Estimated by a model fitted to DFT

{"formula": "alpha-quartz SiO2", "sg": "P3_221", "case": "complex of a P dopant on an O site and a vacancy on the O sublattice (P_O–V_O)", "xc": "ML-HSE", "Eb (> 0 is attractive) for neutral defects [eV]": 1.14}
{"formula": "HfO2", "sg": "Pca21", "case": "P on Hf's site next to a vacancy of Hf", "xc": "ML-predicted HSE", "remark": "shallow levels aren't counted", "(−/3−) charge transition level above the VBM [eV]": 1.74}
{"formula": "β-Ga2O3", "sg": "C2/m", "case": "complex of a Re dopant on a Ga site and a Zn dopant on a Ga site (Re_Ga–Zn_Ga)", "xc": "surrogate HSE", "Eb (> 0 is attractive) for (Re_Ga–Zn_Ga)• formed from Re_Ga•• + Zn_Ga′ [eV]": 0.92}
{"formula": "4H-SiC", "case": "complex of a vanadium dopant on a Si site and a K interstitial defect", "xc": "surrogate HSE", "Eb (> 0 is attractive) for (vanadium_Si–K_i)× formed from vanadium_Si′ + K_i• [eV]": 0.96}
{"formula": "θ-Al2O3", "sg": "C2/m", "case": "complex of a Hf dopant on an Al site and a Sr dopant on an Al site (Hf_Al–Sr_Al)", "xc": "ML-estimated HSE", "remark": "shallow levels aren't counted", "(2+/+) charge transition level above the VBM [eV]": 0.34}
{"formula": "wurtzite ZnO", "case": "complex of a Ca dopant on a Zn site and a vacancy on the O sublattice (Ca_Zn–V_O)", "xc": "ML-predicted HSE", "remark": "shallow levels aren't counted", "(2+/0) charge transition level above the VBM [eV]": 1.72}
{"formula": "alpha-SnO", "sg": "P4/nmm", "case": "P on O's site next to Ti on Sn's site", "xc": "estimated HSE", "remark": "shallow levels aren't counted", "(0/−) charge transition level above the VBM [eV]": 0.29}
{"formula": "CuAu-I ordered GaInAs2", "sg": "P-4m2", "case": "complex of a Sr dopant on an In site and a F interstitial defect (Sr_In–F_i), compositionally ordered alloy", "xc": "estimated HSE", "Eb (> 0 is attractive) for (Sr_In–F_i)× formed from Sr_In′ + F_i• [eV]": 0.67}